Output of a DFT surrogate for known or invented materials (not calculations):

Crystal & Space group & Theory & Remark & Result \\
\hline
Ga2I4InTl & #10 & ML-r2SCAN+rVV10 & - & hole mass 0.272 m_e \\
V14MoAu & I4122 & ML-r²SCAN & - & shear modulus 53 GPa \\
(110) O4SiTi surface & #15 & ML-r²SCAN & - & ionization energy 8.16 eV \\
(111) AgAuMgY surface & #216 & ML-r²SCAN & - & surface energy 1.08 J/m2 \\
(110) GeO6SbSc surface & #102 & ML-r²SCAN & - & surface energy 1.17 J/m2 \\
I41/amd ZrSiO4(100) on Pm-3n W(110) & - & ML-r2SCAN+rVV10 & this method failed a lab check & work of separation 2.05 J/m² \\
Ca7O19W4 & #12 & ML-r2SCANh & without LO-TO splitting & top optical phonon 923 cm-1 \\
Ni on a 6H-SiC(0001) substrate & - & ML-r2SCAN with HSE06 band edges & this method failed a lab check & electron barrier 1.44 eV \\
(010) P4Pt3 surface & #61 & an ML model of the study of adsorption in HSE06+D4 (starting from r2SCAN's structures) & - & adsorption energy of CO by HSE06+D4 -1.16 eV \\
MgS/Ge0.90625Sn0.09375 on GaP(001) & - & ML-HSE06+SOC & this method failed a lab check & electron barrier from the first layer into the second -0.67 eV \\
Ni2SbZr5 & #140 & ML-r²SCAN & - & shear modulus 38.5 GPa \\
CaCr2O8Sr & #164 & ML-r²SCAN & - & mean electron mass 3.5 m_e \\
Mo3NaO12V & #5 & ML-HSE06 & - & energy of formation -1.98 eV/atom \\
BiNaO3 & #62 & ML-r²SCAN & - & shear modulus 60 GPa \\
CdTe(110) [F-43m] grown on KCl(100) [Fm-3m], lattice match 2 & - & ML-r2SCAN+rVV10 with HSE06 band edges & - & valence offset (film less substrate) 2.49 eV \\
(112) AsCsCu surface & #62 & ML-r²SCAN & - & adsorption energy of O by r2SCAN 0.20 eV \\